- Pa3̄ PdSb₂(100) grown on Fm3̄m Co₂MnGe(110): ML-r²SCAN+rVV10 (remark: this method failed a lab check) ideal work of separation 2.10 J m⁻²
- non-crystalline 64.5HfO₂–26.2BaO–9.3Sc₂O₃ (mol%): ML-DFT (r2SCAN) (remark: a learned potential made the glass) static relative permittivity 16.9
- tetragonal cesium tetratellurite(110) (I4̄2d, no. 122): ML-DFT (r2SCAN) E_surf 0.28 J m⁻²
- trigonal Ti₂ZrBa₃O₉ (P3̄m1, no. 164): ML-hybrid DFT (HSE06) predicted band-gap energy 3.67 eV
- cubic BiPtEr(110) (F4̄3m, no. 216): ML-DFT (r2SCAN) E_surf 1.16 J m⁻²
- non-crystalline Zr₀.₅₉Hf₀.₂₂B₀.₁₉O₀.₈₃₆N₀.₇₁₂: ML-r²SCAN+rVV10 (remark: a learned potential made the glass) mass density ρm 6.21 g cm⁻³
- monoclinic Zn₂PdSr₄ (C2/m, no. 12): ML-DFT (r2SCAN) formation energy per atom -0.28 eV per atom
- orthorhombic Hg₄SeS₃ (Pmn2₁, no. 31), palladium interstitial (Pdᵢ): an ML model of the study of a defect (r²SCAN+rVV10, against HSE06's band edges) (remark: further charges may be stable) defect formation enthalpy at mid-gap EF under the growth conditions most favourable to the defect 0.64 eV